Surrogate-model predictions

## SiC(10−10) (4H type)–CoAl(110) interface
ML-estimated r2SCAN+rVV10 results
remark: this method failed its lab check
separation work: 3 J/m²

## P63/mmc BaAgSb(11-20)/R-3m RbHoSe2(10-14)
ML-estimated r2SCAN+rVV10 results
ideal work of separation (W_sep): 0.6 J/m²

## Pnnm PtGe2(101)/P63/mmc Be(10-11)
ML-estimated r2SCAN+rVV10 results
ideal work of separation (W_sep): 2.6 J/m²

## Pm-3m BaZrO3(110)/Pn-3m Cu2O(110)
ML-estimated r2SCAN+rVV10 results
ideal work of separation (W_sep): 1.6 J/m²

## Fm-3m Pd(111) on P-3m1 SrMg2Bi2(10-11)
ML-estimated r2SCAN+rVV10 results
remark: this method failed a lab check: work of separation
ideal work of separation (W_sep): 1.9 J/m²

## I4/mcm TiSb2(110)/P63/mmc Zr2N2S(0001)
ML-estimated r2SCAN+rVV10 results
remark: this method failed a lab check: work of separation
ideal work of separation (W_sep): 1 J/m²

## Fm-3m K2S(111) on P42/nmc HfO2(001)
ML-estimated r2SCAN+rVV10 results
ideal work of separation (W_sep): 0.3 J/m²

## P63/mmc Mg(0001)/R-3c Ni3C(01-12)
ML-estimated r2SCAN+rVV10 results
ideal work of separation (W_sep): 2.9 J/m²

## R-3m SmSI(0001)/P-3m1 SnS2(0001)
ML-estimated r2SCAN+rVV10 results
ideal work of separation (W_sep): 0.2 J/m²

## P63/mmc V2AlC(0001)/P4/mbm Hf3Ge2(100)
ML-estimated r2SCAN+rVV10 results
ideal work of separation (W_sep): 3.8 J/m²

## P-3m1 SnS2(0001)/6H SiC(0001)A
ML-estimated r2SCAN+rVV10 results
ideal work of separation (W_sep): 1 J/m²

## Pnma PtSi(011)/Fm-3m Pd(100)
ML-estimated r2SCAN+rVV10 results
ideal work of separation (W_sep): 3.9 J/m²

## Im-3m Nb(110)/I-42m Cu2ZnGeS4(110)
ML-estimated r2SCAN+rVV10 results
remark: this method failed a lab check: work of separation
ideal work of separation (W_sep): 2 J/m²

## Imm2 Cu2GeTe3(010)/Pbcn W2C(010)
ML-estimated r2SCAN+rVV10 results
ideal work of separation (W_sep): 2.4 J/m²

## Fd-3m Ge(110)/Pna21 MgGeN2(010)
ML-estimated r2SCAN+rVV10 results
ideal work of separation (W_sep): 1.9 J/m²

## P6/mmm ThNi2(0001)/Fm-3m Au(110)
ML-estimated r2SCAN+rVV10 results
ideal work of separation (W_sep): 3.3 J/m²